Machine-learning estimates, not calculations

* hexagonal ZrB2(0001)/rhombohedral Bi2Se3(0001) stack: ML-predicted r²SCAN+rVV10 (remark: this method failed a lab check: work of separation) work of separation (WoS) 2.83 J/m²
* P63/mmc Mo2GaC(10-12) on P21/m Pt6Si5(001): ML-predicted r²SCAN+rVV10 work of separation (WoS) 3.11 J/m²
* Ta(110) bonded to Co-terminated FeSi-structured CoSi(111): ML-predicted r²SCAN+rVV10 (remark: this method has passed no lab check, and failed one on pairs that react) interfacial cleavage energy 4.51 J/m²
* hexagonal Nb2GaC(0001)/orthorhombic BaH2(100) stack: ML-predicted r²SCAN+rVV10 (remark: this method failed a lab check: work of separation) work of separation (WoS) 1.87 J/m²